Every entry in this file is a machine-learned estimate of what the listed functional would return, not a calculated or measured result. Some random noise has been added.

For a defect pair in orthorhombic Si2N2O with a vacant Si site next to one Ta atom in place of a host Si atom, we find the ML-HSE06 pair stabilization energy (energy saved by combining two neutral defects into a neutral complex) to be about 5.80 eV.
The ML-r2SCAN data give the minimum segregation energy (interface minus semiconductor interior, at the most favourable site) for one C atom in place of a host Si atom placed at the PdSn4-on-Si(110) interface (remark: an idealized interface) as -0.8 eV.
In the ML-HSE06 description of a single Al3V defect in Si after capturing the Zn_i defect, the interstitial trapping energy (energy before capture minus energy after, neutral charge states throughout) is 2.6 eV.
In ML-HSE06, the binding energy (drop in energy from two distant neutral defects to one neutral pair) associated with substitutional Cl on the O site as a nearest neighbour of interstitial Sc in SrTiO3 is -0.23 eV.
For the 1NN complex of Te substituting for O with Cl at a site normally held by O in SnO2 (P42/mnm) (remark: all defects neutral), ML-HSE06 gives the pairwise binding energy as 0.5 eV.
For reference, the ML-r2SCAN segregation energy (dopant energy at the best interface site minus that inside the semiconductor) for substitutional B on the Si site in the interfacial region of TiAl/SiGe(110) (remark: an idealized interface) is -0.9 eV.
For a complex of C occupying one Sb site and Ru on the Ga sublattice at nearest-neighbour separation in zinc-blende GaSb, the neutral binding energy (referenced to the two isolated neutral defects, positive if pairing is favoured) at the ML-HSE06 level of theory is about 0.4 eV.
The ML-r2SCAN result for the work of separation of Au(001) in contact with Ga2O3(010) (β-gallia structure) across an interface containing 8.0e14 atoms/cm² of Al (remark: not checked against measurements) is 2.4 J/m2.
The ML-HSE06 result for the pair binding strength (energy by which the neutral pair lies below its separate neutral constituents) of a vacant Ge site with one S atom in place of a host Ge atom as its nearest neighbour in SiGe, ordered as zinc blende (the real alloy is random) is about 2.59 eV.
In the ML-r2SCAN+rVV10 description of Co(0001) bonded to TiC(110) (rock salt structure) with 0.70 ML of Al in between (remark: this method has passed no lab check, and failed one on pairs that react), the relaxed separation energy per unit area is 3.20 J/m².
